Surrogate-model predictions

ML-predicted r²SCAN+rVV10 run on orthorhombic VB(010)/monoclinic CuAl(001) finished: work of separation = 4.1 J/m²
ML-predicted r²SCAN+rVV10 run on C40 NbGe2(10-10)/monoclinic Pt3Si(10-1) finished: work of separation = 3.3 J/m²
ML-predicted r²SCAN+rVV10 run on Pbam Bi2Al4O9(001) on Pnma CaTiO3(100) finished: work of separation = 0.4 J/m²
ML-predicted r²SCAN+rVV10 run on Pnnm PtGe2(101) on Fm-3m HfN(100) finished: work of separation = 2.4 J/m²
ML-predicted r²SCAN+rVV10 run on tetragonal TiSb2(101)/C15 HfMo2(111) finished: work of separation = 3.6 J/m²
ML-predicted r²SCAN+rVV10 run on I41/amd Zr9S2(101) on R-3m Sr2NBr(10-14) (remark: this method failed a lab check: work of separation) finished: work of separation = 1.5 J/m²
ML-predicted r²SCAN+rVV10 run on tetragonal BaS3(100)/trigonal Se(10-10) finished: work of separation = 0.3 J/m²
ML-predicted r²SCAN+rVV10 run on MoSi2-type TaNi2(112)/chalcopyrite AgInTe2(001) (remark: this method failed a lab check: work of separation) finished: work of separation = 2.9 J/m²
ML-predicted r²SCAN+rVV10 run on hexagonal Zn(0001)/orthorhombic Co2Si(100) finished: work of separation = 3.2 J/m²
ML-predicted r²SCAN+rVV10 run on Ir(001) on Sb2O3(100) (valentinite structure) (remark: this method failed a lab check: a work of adhesion's change between two substrates) finished: work of separation = 1 J/m²
ML-predicted r²SCAN+rVV10 run on C15 MgCu2(110)/orthorhombic Pd2B(110) finished: work of separation = 3.1 J/m²
ML-predicted r²SCAN+rVV10 run on monoclinic In2Ge2O7(110)/M'-GdTaO4(010) finished: work of separation = 2.2 J/m²
ML-predicted r²SCAN+rVV10 run on cubic ZrRu(110)/hexagonal Hf(10-10) finished: work of separation = 3.9 J/m²
ML-predicted r²SCAN+rVV10 run on tetragonal TaTe4(110)/orthorhombic Ag2SiO3(001) (remark: this method failed a lab check: work of separation) finished: work of separation = 0.9 J/m²
ML-predicted r²SCAN+rVV10 run on Fm-3m K2Te(110) on P21/c Pb2O3(10-1) finished: work of separation = 0.8 J/m²
ML-predicted r²SCAN+rVV10 run on hexagonal WC(10-10)/hexagonal Ta4AlC3(0001) finished: work of separation = 5.9 J/m²